Estimated by a model fitted to DFT

ML-predicted DFT-HSE06 gives the F interstitial neighboring the Li interstitial (F$_\text{i}$–Li$_\text{i}$) in Si-I (remark: shallow levels aren't counted) a (2+/0) transition level above the valence band of 0.29 eV.
ML-estimated DFT-HSE06 gives an Ag substitutional on Hf neighboring a Nb substitutional on Hf (AgHf–NbHf) in monoclinic HfO$_{2}$ (#14) (remark: shallow levels aren't counted) a (-/2-) double acceptor level above the valence band of 1.78 eV.
surrogate DFT-HSE06 predicts that Mg on Zr's site next to interstitial vanadium (V, which isn't a vacancy) in monoclinic ZrO2 (P21/c) has a complex binding energy (Fermi energy at mid-gap, > 0 is attractive) of 1.96 eV.
ML-predicted DFT-HSE06 gives Be on Ge's site next to interstitial F in rutile GeO2 (P42/mnm) (remark: shallow levels aren't counted) a (-/2-) double acceptor level above the valence band of 2.02 eV.
ML-DFT-HSE06 predicts that a Mo substitutional on In neighboring a S substitutional on O (MoIn–SO) in bixbyite In$_{2}$O$_{3}$ has a complex binding energy (Fermi energy at the conduction band edge, > 0 is attractive) of 0.27 eV.
surrogate DFT-HSE06 predicts that a Si-on-C antisite neighboring a vacancy on the Si sublattice (SiC–VSi) in 4H-CSi has a complex binding energy ((Si$_\text{C}$-V$_\text{Si}$)$^{2-}$ formed from Si$_\text{C}^{0}$ + V$_\text{Si}^{2-}$, > 0 is attractive) of 2.52 eV.
ML-estimated DFT-HSE06 gives a Sc substitutional on Ga neighboring interstitial N (Sc$_\text{Ga}$–N$_\text{i}$) in wurtzite GaN (remark: shallow levels aren't counted) a (2+/+) double donor level above the valence band of 0.4 eV.
estimated DFT-r2SCAN predicts that I migration by the interstitial mechanism in InGaZnO4 (P2/m) (ordered crystalline, charge +3) has a migration barrier of 1.39 eV.
estimated DFT-HSE06 gives a Hf substitutional on Ga neighboring a Zr substitutional on Ga (HfGa–ZrGa) in zinc-blende AsGa a complex binding energy (Fermi energy at the valence band edge, > 0 is attractive) of -0.24 eV.
ML-predicted DFT-HSE06 predicts that B on Al's site next to F on O's site in θ-Al2O3 (C2/m) has a complex binding energy ((B$_\text{Al}$-F$_\text{O}$)$^{-}$ formed from B$_\text{Al}^{0}$ + F$_\text{O}^{-}$, > 0 is attractive) of 0.94 eV.
ML-estimated DFT-HSE06 predicts that an In substitutional on Ga neighboring a Li substitutional on Ga (InGa–LiGa) in β-Ga$_{2}$O$_{3}$ (#12) has a complex binding energy (Fermi energy at mid-gap, > 0 is attractive) of 0.04 eV.
ML-DFT-HSE06 gives I on O's site next to Sc on La's site in hexagonal La2O3 (P-3m1) a complex binding energy ((I$_\text{O}$-Sc$_\text{La}$)$^{3+}$ formed from I$_\text{O}^{3+}$ + Sc$_\text{La}^{0}$, > 0 is attractive) of 1.2 eV.
ML-predicted DFT-HSE06 gives S diffusing interstitially in ordered zinc-blende GeSi (#216) (q = -2) a migration barrier of 1.3 eV.
estimated DFT-HSE06 gives a Be substitutional on Al neighboring a Ti substitutional on Al (BeAl–TiAl) in zinc-blende AlAs (#216) a complex binding energy (neutral defects, > 0 is attractive) of 1.4 eV.
ML-predicted DFT-HSE06 gives a Na substitutional on Sn neighboring a Si substitutional on Sn (NaSn–SiSn) in romarchite (OSn) (remark: shallow levels aren't counted) a (0/-) acceptor level below the conduction band of 0.51 eV.
surrogate DFT-HSE06 gives N on C's site next to interstitial vanadium (V, which isn't a vacancy) in C (Fd-3m) (remark: shallow levels aren't counted) a (2+/+) double donor level above the valence band of 0.98 eV.
ML-estimated DFT-r2SCAN predicts that Ru diffusing interstitially in zinc-blende SeZn (#216) (q = +2) has a migration barrier of 1.01 eV.
surrogate DFT-HSE06 predicts that an Al-on-N antisite neighboring the Cl interstitial (Al$_\text{N}$–Cl$_\text{i}$) in wurtzite AlN (#186) has a complex binding energy ((Al$_\text{N}$-Cl$_\text{i}$)$^{2-}$ formed from Al$_\text{N}^{-}$ + Cl$_\text{i}^{-}$, > 0 is attractive) of 0.76 eV.
ML-DFT-HSE06 gives a vacancy on the O sublattice neighboring the Cl interstitial (V$_\text{O}$–Cl$_\text{i}$) in periclase (MgO) a complex binding energy ((V$_\text{O}$-Cl$_\text{i}$)$^{2+}$ formed from V$_\text{O}^{+}$ + Cl$_\text{i}^{+}$, > 0 is attractive) of 1.13 eV.
surrogate DFT-HSE06 predicts that an Ag substitutional on Zn neighboring a Ti substitutional on Zn (AgZn–TiZn) in wurtzite OZn has a complex binding energy ((Ag$_\text{Zn}$-Ti$_\text{Zn}$)$^{2+}$ formed from Ag$_\text{Zn}^{0}$ + Ti$_\text{Zn}^{2+}$, > 0 is attractive) of 0.29 eV.